| compound | theory | remark | electron barrier from the first layer into the second [eV] |
|---|---|---|---|
| In0.9375Al0.0625As0.875Sb0.125/In0.25Al0.375Ga0.375Sb heterojunction grown on GaSb(001) | ML-HSE06 with spin–orbit coupling | this method failed a lab check | 1.13 |